Rough figures, taken from calculations and perturbed at random

{"compound": "HfZrO4", "space_group": "Pc", "system": "Ta_i [+2], ordered ferroelectric, unpaired electrons: 1", "method": "approximate r2SCAN", "activation energy for migration (along [0 0 1]) [eV]": 2.06}
{"compound": "ZnTe", "space_group": "F-43m", "system": "Si migration by the vacancy mechanism, zinc-blende, on Zn's site, paired with a vacancy of Zn, charge 0", "method": "approximate r2SCAN", "diffusion barrier (in all three dimensions) [eV]": 2.16}
{"compound": "TiO2", "space_group": "I41/amd", "system": "N(i), q = +3, anatase", "method": "approximate r2SCAN", "diffusion barrier (in all three dimensions) [eV]": 1.78}
{"compound": "rutile SnO2", "system": "Cl_O with a neighbouring V_O, q = +1", "method": "approximate r2SCAN", "remark": "The lowest form has the vacancy as far from the guest as the definition allows, so they may repel, and be kept together only by the definition", "migration barrier (along [0 0 1]) [eV]": 3.49}
{"compound": "germanium", "system": "Al(i) [+1]", "method": "approximate HSE06", "migration barrier (in all three dimensions) [eV]": 1.28}
{"compound": "AlAs", "system": "vacancy-mediated Sb_As (V_As partner) carrying total charge +1, zinc-blende", "method": "approximate r2SCAN", "remark": "The lowest form's or the saddle's largest moves, in the smaller cell and then in HSE06, add up to over 0.8 Å, so HSE06's value is less sure", "migration barrier (in all three dimensions) [eV]": 3.02}
{"compound": "La2O3", "space_group": "P-3m1", "system": "Mo in interstitial configuration in charge state +2, hexagonal", "method": "approximate HSE06", "remark": "The lowest form's or the saddle's largest moves, in the smaller cell and then in HSE06, add up to over 0.8 Å, so HSE06's value is less sure; If the spin changes on the way, to 2 unpaired electrons, the barrier in r2SCAN could be as low as 2.43 eV; If the spin changes on the way, to 2 unpaired electrons, the barrier in HSE06 could be as low as 2.43 eV", "migration barrier (within the (0 0 1) plane) [eV]": 2.6}
{"compound": "CdTe", "space_group": "F-43m", "system": "migration of interstitial nitrogen, zinc-blende, charge +1, unpaired electrons: 2", "method": "approximate r2SCAN", "migration energy (in all three dimensions) [eV]": 0.18}
{"compound": "monoclinic HfO2", "system": "F(O) diffusing via V(O) with charge +3", "method": "approximate HSE06", "remark": "The guest and the vacancy have formal charges of one sign, so they may repel, and be kept together only by the definition", "energy barrier for diffusion (excluding formation) (within the (1 0 0) plane) [eV]": 1.38}
{"compound": "ZnO", "space_group": "P63mc", "system": "interstitial Ta diffusion, wurtzite, charge +3", "method": "approximate r2SCAN", "remark": "In r2SCAN a form with the displaced host atom further from the guest, or the host further rearranged, lies up to 0.6 eV below the lowest compact form; In r2SCAN, at the highest saddle, a mostly filled level lies 0.18 eV above the host's conduction edge, so with that method's gap the defect may not hold this charge there", "diffusion barrier (within the (0 0 1) plane) [eV]": 1.37}
{"compound": "ZnS", "system": "Ni_Zn + V_Zn complex in charge state -2, zinc-blende, unpaired electrons: 2", "method": "approximate r2SCAN", "kinetic barrier to long-range diffusion (in all three dimensions) [eV]": 0.85}
{"compound": "WS2", "system": "interstitial Mo with charge 0, bulk 2H", "method": "approximate r2SCAN", "remark": "r2SCAN's barrier changed by -0.24 eV from the smaller supercell to the larger, so it may not be converged in the cell's size; In r2SCAN, at the lowest form or the saddle, the supercell's whole layers have slid past each other by 0.3 Å, which one atom in a real crystal can't cause, so the real barrier may differ", "migration energy (within the (0 0 1) plane) [eV]": 0.53}